Machine-learning estimates, not calculations

With ML-estimated r2SCAN+rVV10, we obtain for orthorhombic TiSi (110) with a hexagonal MoC (10-10) overlayer an ideal work of separation of 3.59 J m-2.
Calculations on Fm-3m LaSe(100) on F-43m YNiSb(110) with ML-estimated r2SCAN+rVV10 (remark: this method failed a lab check: work of separation) yield an ideal work of separation of 1.55 J m-2.
With ML-estimated r2SCAN+rVV10, we obtain for the ZnF2 (100)–Cd (0001) interface (remark: this method has passed no lab check, and failed one on pairs that react) an ideal work of separation of 0.41 J m-2.
Calculations on P63/mmc WB2(0001) on Fm-3m ThN(111) with ML-estimated r2SCAN+rVV10 yield an ideal work of separation of 4.07 J m-2.
Calculations on orthorhombic FeSe2 (001) with a cubic ScAl3 (111) overlayer with ML-estimated r2SCAN+rVV10 (remark: this method failed a lab check: work of separation) yield an ideal work of separation of 2.08 J m-2.
With ML-estimated r2SCAN+rVV10, we obtain for the LiNbO3 (11−20)–Cu (001) interface (remark: this method failed a lab check: a work of adhesion's change between two substrates) an ideal work of separation of 0.91 J m-2.
With ML-estimated r2SCAN+rVV10, we obtain for hexagonal CaAgP (10-10) with an orthorhombic Co2Si (101) overlayer (remark: this method failed a lab check: work of separation) an ideal work of separation of 3.07 J m-2.
With ML-estimated r2SCAN+rVV10, we obtain for orthorhombic PbZrO3 (001) with a bcc Cr (100) overlayer (remark: this method failed a lab check: work of separation) an ideal work of separation of 2.03 J m-2.
Calculations on tetragonal SrHBr (001) with a monoclinic CuAl (001) overlayer with ML-estimated r2SCAN+rVV10 (remark: this method failed a lab check: work of separation) yield an ideal work of separation of 0.41 J m-2.
With ML-estimated r2SCAN+rVV10, we obtain for tetragonal PbTiO3 (210) with a zinc-blende BeTe (110) overlayer an ideal work of separation of 0.76 J m-2.
Calculations on orthorhombic Zn2SnO4 (010) [spinel (110)] with a SiC (110) [F-43m] overlayer with ML-estimated r2SCAN+rVV10 yield an ideal work of separation of 4.8 J m-2.
With ML-estimated r2SCAN+rVV10, we obtain for tetragonal CuGaS2 (110) with a rhombohedral LaCuO3 (11-20) overlayer (remark: this method failed a lab check: work of separation) an ideal work of separation of 1.48 J m-2.
Calculations on Pm-3m ScPd3(100) on I4/mmm Sr2ZnN2(001) with ML-estimated r2SCAN+rVV10 (remark: this method failed a lab check: work of separation) yield an ideal work of separation of 2.23 J m-2.
With ML-estimated r2SCAN+rVV10, we obtain for tetragonal W2B (001) with a tetragonal Zr3Te (100) overlayer an ideal work of separation of 3.83 J m-2.
Calculations on the Ti-terminated CaTiO3 (010)–Y (0001) interface with ML-estimated r2SCAN+rVV10 (remark: this method failed a lab check: a work of adhesion's change between two substrates) yield an ideal work of separation of 2.69 J m-2.
Calculations on orthorhombic BaSiO3 (001) with a tetragonal NbTe4 (111) overlayer with ML-estimated r2SCAN+rVV10 (remark: this method failed a lab check: work of separation) yield an ideal work of separation of 0.31 J m-2.
With ML-estimated r2SCAN+rVV10, we obtain for bcc Nb (110) with an orthorhombic PtSi (011) overlayer an ideal work of separation of 3.75 J m-2.
With ML-estimated r2SCAN+rVV10, we obtain for fcc Cu (110) with a C15 ZrW2 (111) overlayer an ideal work of separation of 4.15 J m-2.
Calculations on cubic YbHg (110) with a tetragonal Mo5Si3 (101) overlayer with ML-estimated r2SCAN+rVV10 yield an ideal work of separation of 2.69 J m-2.
Calculations on Pbam Ru5Si3(110) on Pnma Ru2Si(100) with ML-estimated r2SCAN+rVV10 yield an ideal work of separation of 5.02 J m-2.
Calculations on rhombohedral AgScO2 (01-12) with a rhombohedral Y6WO12 (01-12) overlayer with ML-estimated r2SCAN+rVV10 yield an ideal work of separation of 1.37 J m-2.
With ML-estimated r2SCAN+rVV10, we obtain for rhombohedral RbLuS2 (10-14) with a SiC (110) [F-43m] overlayer an ideal work of separation of 1.29 J m-2.
With ML-estimated r2SCAN+rVV10, we obtain for hexagonal CrSb (10-10) with a C15 YRh2 (100) overlayer an ideal work of separation of 2.86 J m-2.
Calculations on SnSe (010) [Cmcm] with an orthorhombic YAlO3 (001) overlayer with ML-estimated r2SCAN+rVV10 yield an ideal work of separation of 0.48 J m-2.